Estimated by a model fitted to DFT

ML-estimated r²SCAN+rVV10 predicts that Au(111) deposited on B-terminated MoB2(0001) (rhombohedral MoB2 structure) (remark: this method has passed no lab check, and failed one on pairs that react) has a work of separation of 2.44 J/m².
ML-estimated r²SCAN+rVV10 predicts that CaCd2Sb2(01-11) with a SnO2(101) overlayer has a work of separation of 1.27 J/m².
ML-estimated r²SCAN+rVV10 predicts that CaF2(111) with a Ta2Ni(211) overlayer (remark: this method failed a lab check: work of separation) has a work of separation of 0.86 J/m².
ML-estimated r²SCAN+rVV10 gives Fm-3m TiN(100) on Pm-3m LaSn3(100) a work of separation of 1.11 J/m².
ML-estimated r²SCAN+rVV10 gives Ti(0001) deposited on VSi2(11−21) (C40 structure) (remark: this method has passed no lab check, and failed one on pairs that react) a work of separation of 4.54 J/m².
ML-estimated r²SCAN+rVV10 predicts that P4/mmm NbRu(101) on Pnnm NiSb2(101) has a work of separation of 2.84 J/m².
ML-estimated r²SCAN+rVV10 gives I-42d CuGaSe2(110) on R-3m SmSI(0001) a work of separation of 0.19 J/m².
ML-estimated r²SCAN+rVV10 gives MoO3(100) with a zinc-blende BN(110) overlayer a work of separation of 0.87 J/m².
ML-estimated r²SCAN+rVV10 gives ZnGa2O4(100) with a TiB(001) overlayer (remark: this method failed a lab check: work of separation) a work of separation of 4.61 J/m².
ML-estimated r²SCAN+rVV10 predicts that SiO2(100) [P4_12_12] with a TeO2(110) overlayer has a work of separation of 2.45 J/m².
ML-estimated r²SCAN+rVV10 gives AuSn(0001) with an AuSn4(001) overlayer a work of separation of 1.67 J/m².
ML-estimated r²SCAN+rVV10 gives TiGa3(001) with a NiB(111) overlayer a work of separation of 3.24 J/m².